Calculated results with some random noise added

approximate HSE06 run on theta-Al2O3, Hf_Al substitutional defect directly beside an interstitial H atom finished: E(0/-1) − E_VBM = 6.02 eV
approximate HSE06 run on monoclinic HfO2 [P21/c], Ca at a Hf site next to Ca on the Hf site (remark: the host may rearrange around Ca_Hf–Ca_Hf(-1); the host may rearrange around Ca_Hf–Ca_Hf(-2)) finished: transition level above valence band (-1/-2) = 1.3 eV